{"compound": "ScTiNbO6", "space_group": "P-31c", "method": "ML-r2SCAN+rVV10", "estimated band gap [eV]": 3.3}
{"compound": "ScAuSi", "space_group": "F4̄3m", "system": "gold-on-scandium antisite defect (Au_Sc), in the growth limit that most favours this defect", "method": "ML-r2SCAN with HSE06 band edges", "remark": "further charges may be stable", "formation energy with Fermi level in mid gap [eV]": 1.5}
{"compound": "amorphous Si74Ca18Co8 oxide", "method": "ML-r2SCAN+rVV10", "remark": "a learned potential made the glass", "formation energy [eV/atom]": -3.0}
{"compound": "Mg₃₁CdO₃₂", "space_group": "Pm3̄m", "method": "ML-r²SCAN", "electronic permittivity by r2SCAN": 3.1}
{"compound": "Sb₂XeF₁₂", "space_group": "P2₁", "method": "ML-r2SCAN and r2SCAN+rVV10", "static permittivity": 4.7}
{"compound": "Ca₈AuSb₅", "space_group": "I4̄", "system": "(121) surface", "method": "ML-r2SCAN+rVV10", "surface energy [J/m²]": 0.8}
{"compound": "AlCa on a-SiO₂", "method": "ML-r²SCAN", "remark": "a learned potential made the glass; this method failed a lab check", "effective work function [eV]": 3.0}
{"compound": "Fe₃Y", "space_group": "Fm3̄m", "system": "vacancy-mediated iron self-diffusion, path: the easiest", "method": "ML-r2SCAN on a learned potential's paths", "migration barrier [eV]": 0.6}
{"compound": "Au3TaS4", "space_group": "P-43m", "system": "(110) surface, from the bulk band edges", "method": "ML-HSE06", "ionization potential [eV]": 5.4}
{"compound": "Fm3̄m ScSe (100) on I4̄2d CuAlSe₂ (110), lattice match 4", "method": "ML-r2SCAN+rVV10 with HSE06 band edges", "remark": "this method failed a lab check", "electron barrier [eV]": 0.9}
{"compound": "ZrNiPt₆", "space_group": "C2/m", "system": "Zr–Pt antisite pair, charge: 0", "method": "ML-r²SCAN", "energy to exchange two nearby atoms [eV]": 1.4}
{"compound": "Sc₆Ti₂Ni₉O₂₂", "space_group": "P1", "method": "ML-r2SCAN+U", "hole mass [m_e]": 6}
{"compound": "(Li,Be)Ox-inserted amorphous SiO₂/HfO₂ (inserted cations: 75% Li, 25% Be)", "method": "ML-r²SCAN", "remark": "a learned potential made the glass; this method failed a lab check; the HfO2 is largely crystalline", "threshold shift [V]": -0.68}
{"compound": "amorphous SiO₂–HfO₂ dielectric stack whose Mg–Tl–O interlayer contains 10.9×10¹⁴ cations per square centimetre (50% Mg and 50% Tl)", "method": "ML-r²SCAN", "remark": "a learned potential made the glass; this method failed a lab check; the HfO2 is largely crystalline", "threshold shift [V]": -0.83}
{"compound": "AlRh₃Sn₂", "space_group": "C2/m", "system": "(001) surface", "method": "ML-r²SCAN", "work function [eV]": 4.6}
{"compound": "Be18Si5C14", "space_group": "P-4m2", "method": "ML-r²SCAN", "electronic permittivity": 7.2}
{"compound": "P6₃22 Ni₃N (0001) on Ama2 Sr₂GeSe₄ (100)", "method": "ML-r2SCAN+rVV10 with HSE06 band edges", "remark": "this method failed a lab check", "electron barrier [eV]": 0.6}
{"compound": "1L-HfS₂ in contact with NiSi₂ (110)", "method": "ML-r2SCAN+rVV10 with HSE06 band edges", "remark": "this method failed a lab check", "electron barrier [eV]": 0.3}
{"compound": "K₁₈SbP₅", "space_group": "P6̄m2", "method": "ML-r2SCAN+rVV10", "remark": "without LO-TO splitting", "top optical phonon [cm⁻¹]": 206}
{"compound": "SrLa₇Ga₈O₂₄", "space_group": "Pm3̄m", "system": "neutral missing oxygen atom (v_O), O-rich limit", "method": "ML-r²SCAN", "defect formation energy [eV]": 0.0}
{"compound": "a-B₀.₉Zn₀.₁O₁.₄₅/4H-SiC", "method": "ML-r2SCAN with hybrid band edges", "remark": "a learned potential made the glass; this method failed a lab check", "electron barrier [eV]": 2.9}
{"compound": "Mg(0001) on Ti-ended PbTiO3(100) (tetragonal perovskite structure)", "method": "ML-r2SCAN+rVV10 with HSE06 band edges", "electron barrier [eV]": 0.3}
{"compound": "TbSnGe", "space_group": "Cmcm", "method": "ML-r²SCAN", "resistivity at 300 K [μΩ cm]": 19}
{"compound": "CsSmP₄O₁₂", "space_group": "P2₁/c", "method": "ML-r²SCAN", "remark": "without LO-TO splitting", "top optical phonon [cm⁻¹]": 1331}